formula	space group	case	theory	remark	result
1L-BiOI/graphite	-	-	ML-r²SCAN+rVV10	-	unrelaxed work of separation 0.3 J/m²
C6H6N4O3Fe	R3m	-	ML-r²SCAN+rVV10	-	mean electron mass 7 m_e
orthorhombic Ti3GeO8	C222, orthorhombic	interstitial H	ML-DD-RSH-CAM	further charges may be stable	transition level above valence band (+1/0) 4.4 eV
HLiBi2O6	P21/c	(10-1) surface	ML-RPBE	-	adsorption energy of H by RPBE -1.6 eV